Output of a DFT surrogate (not simulated directly):

Calculations on Ag on Cd's site in AgCd3GaS5 (space group P1) with ML-HSE (remark: further charges may be stable) yield a transition level above valence band (0/-1) of 0.43 eV.
Calculations on Ga-site Mg (Mg_{Ga}) in GaAl3Sb4 (space group P-43m, #215) with ML-DD-RSH-CAM (remark: further charges may be stable) yield a transition level above valence band (0/-1) of 0.02 eV.
Calculations on Mg on Y's site in Y2Se3 (space group P-3m1) with ML-HSE (remark: further charges may be stable) yield a transition level above valence band (0/-1) of 0.18 eV.
With ML-HSE, we obtain for W-site Ta (Ta_{W}) in Li3Tl3W2O6F6 (space group R-3, #148) (remark: further charges may be stable) a transition level above valence band (0/-1) of 1.01 eV.
Calculations on O-site F (F_{O}) in Cd2(SO4)(OH)2 (space group C2/c, #15) with ML-HSE (remark: further charges may be stable) yield a transition level above valence band (0/-1) of 3.90 eV.
With ML-HSE, we obtain for O-site N (N_{O}) in strontium gallate (SrGa2O4) (space group P-1, #2) (remark: further charges may be stable) a transition level above valence band (0/-1) of 2.77 eV.
Calculations on a P vacancy (V_{P}) in Rb3LuSiP3 (space group P-1, #2) with ML-r2SCAN with HSE06 band edges (remark: further charges may be stable) yield a transition level above valence band (0/-1) of 1.78 eV.
Calculations on Ba-site K (K_{Ba}) in barium zinc fluoride (BaZnF4) (space group Cmc21, #36) with ML-r2SCAN with HSE06 band edges (remark: further charges may be stable) yield a transition level above valence band (0/-1) of 1.63 eV.
With ML-HSE, we obtain for Mg-site Li (Li_{Mg}) in Mg3ZnTe4 (space group P-4m2, #115) (remark: further charges may be stable) a transition level above valence band (0/-1) of 0.39 eV.
Calculations on P on S's site in WMoS4 (space group Amm2) with ML-r2SCAN+rVV10 with HSE06 band edges (remark: further charges may be stable) yield a transition level above valence band (0/-1) of 0.09 eV.
Calculations on Si-site As (As_{Si}) in silicon disulfide (SiS2) (space group I-42d, #122) with ML-r2SCAN with HSE06 band edges (remark: further charges may be stable) yield a transition level above valence band (0/-1) of 2.22 eV.
Calculations on Sb-site N (N_{Sb}) in SnMgAlSb3 (space group Imm2, #44) with ML-r2SCAN+rVV10 with HSE06 band edges (remark: further charges may be stable) yield a transition level above valence band (0/-1) of 0.69 eV.
Calculations on Mg-site Ag (Ag_{Mg}) in MgCdZn2Te4 (space group I-42m, #121) with ML-r2SCAN+rVV10 with HSE06 band edges (remark: further charges may be stable) yield a transition level above valence band (0/-1) of 0.35 eV.
Calculations on Ag-site Ni (Ni_{Ag}) in CaY2Ag2O5 (space group P-1, #2) with ML-HSE (remark: further charges may be stable) yield a transition level above valence band (0/-1) of 3.10 eV.
Calculations on Sr-site Al (Al_{Sr}) in Sr3PbTe4 (space group R-3m, #166) with ML-HSE (remark: further charges may be stable) yield a transition level above valence band (0/-1) of 1.72 eV.
Calculations on Zn-site Li (Li_{Zn}) in zinc metaphosphate (ZnP2O6) (space group C2/c, #15) with ML-r2SCAN with HSE06 band edges (remark: further charges may be stable) yield a transition level above valence band (0/-1) of 1.72 eV.